# Surrogate-model predictions (not calculations)

When the Hg0.0625Cd0.0625Mg0.875S–ZnS0.6875Se0.0625Te0.25 heterointerface on a (001) GaAs substrate is calculated with ML-HSE06 with spin–orbit coupling (remark: this method failed a lab check), the hole barrier from the first layer into the second is -1.55 eV.
We ran ML-HSE06 with spin–orbit coupling on In0.6875Al0.1875Ga0.125As0.6875P0.3125/In0.3125Al0.6875As0.375Sb0.625 on In0.5Al0.5As(001) (remark: this method failed a lab check) and found that its hole barrier from the first layer into the second is -0.60 eV.